These calculated values have been blurred a little, so none is exact.

If approximate DFT-HSE06 is used for Si on In's site next to a vacancy of P in zinc-blende InP (F-43m), the resulting (+1/0) charge transition level above the VBM is 0.9 eV.
As for the $\mathrm{Li_{Be}}$–$\mathrm{B_{Be}}$ complex in wurtzite beryllia, the complex binding energy (($\mathrm{B_{Be}}$–$\mathrm{Li_{Be}}$)$^{-2}$ formed from $\mathrm{B_{Be}}^{-1}$ + $\mathrm{Li_{Be}}^{-1}$, positive means attraction) with approximate DFT-HSE06 comes out at 0.16 eV.
System: the interface of InP with In$_{0.375}$Al$_{0.1875}$Ga$_{0.4375}$As on a (001) InP substrate; functional: approximate HSE06+SOC; CBM of In$_{0.375}$Al$_{0.1875}$Ga$_{0.4375}$As relative to InP: about -0.04 eV.
What does approximate DFT-r2SCAN give for the migration barrier height along [0 1 0] of migration of the Al interstitial in ordered crystalline IGZO (No. 10, q = +3) (remark: r2SCAN's barrier changed by +0.46 eV from the smaller supercell to the larger, so it may not be converged in the cell's size; In r2SCAN a form with the displaced host atom further from the guest, or the host further rearranged, lies up to 0.2 eV below the lowest compact form)? 1.90 eV.
Approximate DFT-r2SCAN predicts the activation barrier for 3D migration (upper bound) for migration of the P interstitial in orthorhombic yttrium trifluoride (No. 62, q = -1) to be 0.95 eV.
For the segregation energy at the most favourable site for the H impurity in Ir at T = 550 K, the approximate DFT-r2SCAN value is about -1.0 eV.
The short answer is that the approximate r2SCAN+rVV10 with HSE06 band edges CBM of GeBi$_2$Te$_4$ relative to HfSe$_2$ for GeBi2Te4 on HfSe2 is -0.1 eV.
The approximate DFT-r2SCAN value of the GB segregation free energy for the Ge impurity in Ta at T = 650 K is about -1.40 eV.
For migration of the Na interstitial in zincblende indium(III) phosphide (No. 216, q = +1), the three-dimensional migration energy at the approximate DFT-HSE06 level of theory is 0.8 eV.
The value we adopt for the approximate r2SCAN+rVV10 with HSE06 band edges n-type barrier height of TiAl(101) on SrO-ended SrTiO3(001) (cubic perovskite structure) (remark: the interface didn't stay intact) is 0.3 eV.
For the $\mathrm{P_{Se}}$–$\mathrm{Mo_{W}}$ complex in 2H-tungsten diselenide (No. 194), approximate DFT-r2SCAN gives the energy of the lowest-lying structure found with net charge -1 and pair distance 4.14 Å, referenced to the closest pair as -0.15 eV.
The complex binding energy (neutral pair from neutral constituents, positive means attraction) that approximate DFT-HSE06 assigns to the $\mathrm{Sn_{Zn}}$–$\mathrm{Cu_{Zn}}$ complex in zincite (zinc(II) oxide) is about 0.3 eV.
The predicted VBM of Al$_{0.0625}$Ga$_{0.9375}$P relative to In$_{0.125}$Ga$_{0.875}$P for the interface of Al$_x$Ga$_{1-x}$P (x = 0.0625) with In$_x$Ga$_{1-x}$P (x = 0.125) on a (001) AlAs$_{0.375}$P$_{0.625}$ substrate, using approximate HSE06+SOC, is about 0.08 eV.
System: the $\mathrm{W_{Hf}}$–$\mathrm{La_{Hf}}$ complex in monoclinic hafnium dioxide (remark: some electrons of La_Hf–W_Hf(-4) may be the host's own); functional: approximate DFT-HSE06; (−2/−4) charge transition level above the VBM: 5.81 eV.
The approximate DFT-HSE06 data give the three-dimensional migration energy for vacancy-mediated Sc diffusion on the Zn sublattice in zincblende zinc(II) selenide (No. 216, q = -1) as 1.15 eV.
